A fitted model's guesses for possibly hypothetical materials:

When Hf3Zr2Ni5Sn3Pb2 (P3) is calculated with ML-r2SCAN, the shear modulus is 71 GPa.
When CaNiS2 (Cmcm) is calculated with ML-PBEsol, the shear modulus is 28 GPa.
We ran ML-r2SCAN on hexagonal Hf₃Gd₅ (P6₃/mcm, no. 193) and found that its shear modulus is 29 GPa.
When rhombohedral CdMgTe₂ (R3̄m, no. 166) is calculated with ML-r2SCAN+rVV10, the shear modulus is 26 GPa.
When cubic ZrLa₃Sb₈ (F4̄3m, no. 216) is calculated with ML-r2SCAN+rVV10, the shear modulus is 30 GPa.
When orthorhombic RuLa₅Ge₂ (Pbam, no. 55) is calculated with ML-r2SCAN, the shear modulus is 24 GPa.
We ran ML-r2SCAN on hexagonal Tb₃NaS₄ (P6₃/mmc, no. 194) and found that its shear modulus is 39 GPa.
We ran ML-r2SCAN on KLi3Th5N9 (P3m1) and found that its shear modulus is 44 GPa.
When trigonal GaPbCsF₆ (P312, no. 149) is calculated with ML-r2SCAN, the shear modulus is 10 GPa.
When monoclinic YTl₂Cs₆S₄Cl₂₃ (P2/m, no. 10) is calculated with ML-r2SCAN+rVV10, the shear modulus is 6 GPa.
When cubic GaZnIr₂ (Fm3̄m, no. 225) is calculated with ML-r2SCAN, the shear modulus is 107 GPa.
When monoclinic PrY₂ThP₄Rh₂ (Cm, no. 8) is calculated with ML-r2SCAN, the shear modulus is 53 GPa.
When Zr3RhTi3Ge2 (P-62m) is calculated with ML-r2SCAN+rVV10, the shear modulus is 69 GPa.
We ran ML-r2SCAN on tetragonal ZnAu₇Se₂ (I4/mmm, no. 139) and found that its shear modulus is 14 GPa.
We ran ML-r2SCAN on Y4Zr5C8 (P-1) and found that its shear modulus is 105 GPa.
We ran ML-r2SCAN+U on monoclinic Cu₈Ba₇Cs₈O₁₅ (Pm, no. 6) and found that its shear modulus is 14 GPa.
We ran ML-r2SCAN on orthorhombic Zn₅Mg₂ (Ibam, no. 72) and found that its shear modulus is 25 GPa.
We ran ML-r2SCAN on hexagonal InLa₂N (P6₃/mmc, no. 194) and found that its shear modulus is 25 GPa.
We ran ML-r2SCAN on Pd3Si (I-4) and found that its shear modulus is 36 GPa.
When hexagonal Ta₂Zr₃Ge₃ (P6₃/mcm, no. 193) is calculated with ML-r2SCAN, the shear modulus is 80 GPa.
We ran ML-r2SCAN on MnCo3 (Pm-3m) and found that its shear modulus is 90 GPa.
When monoclinic Al₃MnHf₂ (Cm, no. 8) is calculated with ML-r2SCAN, the shear modulus is 84 GPa.
We ran ML-r2SCAN on tetragonal AlSnCs₂S₄ (I4̄, no. 82) and found that its shear modulus is 9 GPa.
We ran ML-r2SCAN on rhombohedral Ru₄Mo₁₀AgZnV₄ (R3m, no. 160) and found that its shear modulus is 100 GPa.